Q: What is the ML-estimated thermal conductivity of Li<sub>2</sub>RuTeO<sub>6</sub>?
A: 3.16 W/m·K.